Predictions of a model fitted to DFT for known or invented materials

Task: estimate the ML-r2SCAN meta-GGA result for V_Ba[0] in Ba₂₈Fe₂O₄₁ (space group Cc, monoclinic) (Ba-rich).
Answer: energy of formation 5.74 eV

Task: estimate the ML-r2SCAN meta-GGA result for a neutral O vacancy in Zr2RuO6 (space group Pc) (O-rich).
Answer: energy of formation 3.91 eV

Task: estimate the ML-r2SCAN meta-GGA result for V_Fe[0] in Fe₅Ga (space group Cmmm, orthorhombic) (Fe-rich).
Answer: energy of formation 1.32 eV

Task: estimate the ML-r2SCAN meta-GGA result for V_Fe[0] in oP10-iron tetraboride (Fe-rich).
Answer: energy of formation 1.72 eV

Task: estimate the ML-r2SCAN meta-GGA result for V_Sn[0] in CuSe₇SnTb₃ (space group P6₃, hexagonal) (Sn-rich).
Answer: energy of formation 3.26 eV

Q: What does ML-r2SCAN+U give for V_O[0] in Ge₂K₅O₁₂ (space group C2, monoclinic) (O-rich)?
A: The energy of formation is -0.26 eV.

Task: estimate the ML-r2SCAN meta-GGA result for V_N[0] in Mg₂N₂NiW₆Zn (space group P-62m, hexagonal) (N-rich).
Answer: energy of formation 2.55 eV

Task: estimate the ML-r2SCAN meta-GGA result for V_Cu[0] in CuHoIr (space group Imma, orthorhombic) (Cu-rich).
Answer: energy of formation 1.43 eV

Task: estimate the ML-r2SCAN+U result for V_Ca[0] in CaO₉S₄ (space group P4/n, tetragonal) (Ca-rich).
Answer: energy of formation 11.24 eV

Task: estimate the ML-r2SCAN meta-GGA result for V_Ag[0] in silver indium oxide (AgInO₂) (space group I4₁/amd, tetragonal) (Ag-rich).
Answer: energy of formation 0.70 eV

Q: What does ML-r2SCAN meta-GGA give for V_Zr[0] in Mn₃Zr (space group Immm, orthorhombic) (Zr-rich)?
A: The energy of formation is 3.38 eV.

Task: estimate the ML-r2SCAN meta-GGA result for V_Ga[0] in GaIrLa₂ (space group F-43m, cubic) (Ga-rich).
Answer: energy of formation 1.26 eV

Q: What does ML-r2SCAN meta-GGA give for V_Nd[0] in Nd₂Os₃Si₉Sr (space group I4mm, tetragonal) (Nd-rich)?
A: The energy of formation is 5.21 eV.

Q: What does ML-r2SCAN meta-GGA give for V_Y[0] in PbRe₃Y₂ (space group P6₃/mmc, hexagonal) (Y-rich)?
A: The energy of formation is 3.26 eV.

Task: estimate the ML-r2SCAN meta-GGA result for V_Te[0] in AsCa₄Ga₂PTe₃ (space group C2/c, monoclinic) (Te-rich).
Answer: energy of formation 3.64 eV

Task: estimate the ML-r2SCAN meta-GGA result for V_Li[0] in Ga₅LiRu₆ (space group C2/m, monoclinic) (Li-rich).
Answer: energy of formation 1.58 eV